{"compound": "AlAgSe2", "space_group": "I-42d, tetragonal", "system": "neutral missing Ag atom, Ag-rich growth conditions", "method": "ML-r2SCAN+rVV10", "energy of formation [eV]": 0.84}
{"compound": "SnCa2Te4", "space_group": "Fd-3m, cubic", "system": "neutral missing Ca atom, Ca-rich growth conditions", "method": "ML-DFT (r2SCAN)", "energy of formation [eV]": 5.13}